Estimated by a model fitted to DFT

ZnTe, -1 state of Re_Zn + V_Zn complex, zinc-blende | ML-estimated HSE06 | migration barrier 1.75 eV